Machine-learning estimates, not calculations

{"formula": "hexagonal ZrNi₃(101̄0)/hexagonal GaN(101̄0)", "xc": "estimated r2SCAN+rVV10", "remark": "this method failed a lab check: work of separation", "work of separation W_sep [J/m^2]": 3.15}
{"formula": "orthorhombic HfSi(210)/γ-Ni(110)", "xc": "estimated r2SCAN+rVV10", "work of separation W_sep [J/m^2]": 4.07}
{"formula": "Fm-3m LuS(100) on F-43m SiC(100)", "xc": "estimated r2SCAN+rVV10", "remark": "this method failed a lab check: work of separation", "work of separation W_sep [J/m^2]": 3.57}
{"formula": "orthorhombic IrGe(011)/tetragonal Hf₅Te₄(110)", "xc": "estimated r2SCAN+rVV10", "work of separation W_sep [J/m^2]": 1.76}
{"formula": "L12 Ni₃Si(111)/cubic TmAu(111)", "xc": "estimated r2SCAN+rVV10", "work of separation W_sep [J/m^2]": 3.18}
{"formula": "tetragonal TaRu(101)/tetragonal Ti₅Te₄(110)", "xc": "estimated r2SCAN+rVV10", "work of separation W_sep [J/m^2]": 2.04}
{"formula": "D03 LaMg₃(111)/trigonal TiS₂(0001)", "xc": "estimated r2SCAN+rVV10", "remark": "this method failed a lab check: work of separation", "work of separation W_sep [J/m^2]": 2.07}
{"formula": "rutile-type RuO₂(101)/cubic NbC(100)", "xc": "estimated r2SCAN+rVV10", "work of separation W_sep [J/m^2]": 1.62}
{"formula": "cubic LaB₆(111)/trigonal Sb₂Te(0001)", "xc": "estimated r2SCAN+rVV10", "work of separation W_sep [J/m^2]": 0.57}
{"formula": "orthorhombic ScAlN₂(010) [wurtzite (10-10)]/orthorhombic Ag₂BaSnS₄(001)", "xc": "estimated r2SCAN+rVV10", "work of separation W_sep [J/m^2]": 1.53}
{"formula": "hexagonal ZrB₂(112̄0)/tetragonal HfSiS(001)", "xc": "estimated r2SCAN+rVV10", "work of separation W_sep [J/m^2]": 1.36}
{"formula": "Im-3m W(100) on F-43m Li2AgSb(110)", "xc": "estimated r2SCAN+rVV10", "remark": "this method failed a lab check: work of separation", "work of separation W_sep [J/m^2]": 2.44}